Properties predicted by machine learning for possibly hypothetical materials.

Calculations on the TiPtSn(110) [F-43m]/WSe2(0001) [P6_3/mmc] interface with ML-r²SCAN+rVV10 with HSE06 band edges yield an E_v(TiPtSn) - E_v(WSe2) of 0.5 eV. With ML-r²SCAN+rVV10 with HSE06 band edges, we obtain for the Mg2V2O7(001) [P-1]/Ag2SiO3(001) [P2_12_12_1] interface an E_v(Mg2V2O7) - E_v(Ag2SiO3) of -1.6 eV. With ML-r²SCAN+rVV10 with HSE06 band edges, we obtain for P-4m2 AlInP2(100) [zincblende (110)] on Pnma YFeO3(100) an E_v(AlInP2) - E_v(YFeO3) of 2.2 eV. With ML-r²SCAN+rVV10 with HSE06 band edges, we obtain for the HfS2(0001) [P-3m1]/Zn2V2O7(110) [C2/m] interface an E_v(HfS2) - E_v(Zn2V2O7) of 1.4 eV. Calculations on the Gd2Ti2O7(110) [Fd-3m]/NiO(100) [Fm-3m] interface with ML-r²SCAN+rVV10 with HSE06 band edges (remark: 4f levels left out) yield an E_v(Gd2Ti2O7) - E_v(NiO) of -1.5 eV. With ML-r²SCAN+rVV10 with HSE06 band edges, we obtain for Fm-3m SrS(100) on P2/c InTaO4(110) an E_v(SrS) - E_v(InTaO4) of 2.1 eV. Calculations on Pnma GeS(100) on Fm-3m LiCl(100) with ML-r²SCAN+rVV10 with HSE06 band edges yield an E_v(GeS) - E_v(LiCl) of 2.8 eV. With ML-r²SCAN+rVV10 with HSE06 band edges, we obtain for P-31m BaSb2O6(11-20) on Fm-3m RbCl(100) an E_v(BaSb2O6) - E_v(RbCl) of -0.3 eV.